Approximate values from a learned model

- Hf (hafnium) in P6_3/mmc, isolated Ga solute atom: ML-r2SCAN heat of solution from its element -0.61 eV
- Sn (tin) in Pm-3n, isolated La solute atom: ML-r2SCAN heat of solution from its element -0.92 eV
- Au (gold) in Fm-3m, isolated Bi solute atom: ML-r2SCAN heat of solution from its element 0.75 eV
- β-titanium, isolated W solute atom: ML-r2SCAN heat of solution from its element 0.53 eV
- Mn (manganese) in P4_132, isolated Pt solute atom: ML-r2SCAN heat of solution from its element -1.30 eV
- Rh (rhodium) in Fm-3m, isolated Ni solute atom: ML-r2SCAN heat of solution from its element 0.16 eV
- Zr (zirconium) in P6_3/mmc, isolated Mn solute atom: ML-r2SCAN heat of solution from its element 0.36 eV
- face-centered cubic zinc, isolated S solute atom: ML-r2SCAN heat of solution from its element 0.71 eV
- body-centered cubic niobium, isolated S solute atom: ML-r2SCAN heat of solution from its element -0.95 eV
- Bi (bismuth) in R-3m, isolated Ir solute atom: ML-r2SCAN+rVV10 heat of solution from its element 1.92 eV
- bcc tantalum, isolated Cu solute atom: ML-r2SCAN heat of solution from its element 0.69 eV
- fcc platinum, isolated W solute atom: ML-r2SCAN heat of solution from its element -1.91 eV
- Co (cobalt) in P6_3/mmc, isolated Si solute atom: ML-r2SCAN heat of solution from its element -1.01 eV